Surrogate-model predictions

the monoclinic Ni3Sn4(001)/tetragonal BaNb7O9(001) interface was studied in surrogate r²SCAN+rVV10, where its work of separation equals 1.02 J/m².
Within surrogate r²SCAN+rVV10, the β-Mo2N(100)/orthorhombic LaRh(001) interface is found to have a work of separation of 2.72 J/m².
Within surrogate r²SCAN+rVV10, the cubic BaNbO3(110)/tetragonal Co2B(101) interface is found to have a work of separation of 1.96 J/m².
the hexagonal MoN(10-10)/bcc Na(100) interface was studied in surrogate r²SCAN+rVV10, where its work of separation equals 1.1 J/m².
Within surrogate r²SCAN+rVV10, the cubic LaSn3(110)/orthorhombic HfTe5(010) interface is found to have a work of separation of 0.7 J/m².
Within surrogate r²SCAN+rVV10, the cubic ScNiSb(110)/tetragonal CuInSe2(110) interface is found to have a work of separation of 1.75 J/m².
Pnnm Zr2Se(100) on Fm-3m Cu(111) was studied in surrogate r²SCAN+rVV10, where its work of separation equals 1.91 J/m².
Within surrogate r²SCAN+rVV10, the rhombohedral Th3N4(0001)/rhombohedral CaPtF6(01-12) interface is found to have a work of separation of 1.86 J/m².
Within surrogate r²SCAN+rVV10, I4/mmm Pt2Si(112) on Fm-3m GeTe(111) (remark: this method failed a lab check: work of separation) is found to have a work of separation of 1.31 J/m².
Within surrogate r²SCAN+rVV10, Ir(001) on LaAlO3(10−14) (remark: this method failed a lab check: a work of adhesion's change between two substrates) is found to have a work of separation of 1.76 J/m².
Within surrogate r²SCAN+rVV10, Pnnm CuSe2(010) on R-3m NaInSe2(10-11) (remark: this method failed a lab check: work of separation) is found to have a work of separation of 0.28 J/m².
the tetragonal TiAl3(112)/tetragonal CuInS2(103) interface was studied in surrogate r²SCAN+rVV10 (remark: this method failed a lab check: work of separation), where its work of separation equals 1.72 J/m².